Surrogate-model predictions for possibly hypothetical materials (not calculations):

When the (20-21) face of O3SrTi [P63/mmc] is calculated with ML-DFT-r2SCAN, the energy of occupied surface states above the valence band maximum is 0.178 eV.
When the (121) face of Ge2O6Si [Ibam] is calculated with ML-DFT-r2SCAN, the energy of occupied surface states above the valence band maximum is 1.07 eV.
When the (100) surface of La2TiO5 [Cmc21] is calculated with ML-DFT-r2SCAN, the energy of occupied surface states above the valence band maximum is 0.309 eV.
When the (102) face of Ag2AlGaSe4 [I-4] is calculated with ML-DFT-r2SCAN, the energy of occupied surface states above the valence band maximum is 0.251 eV.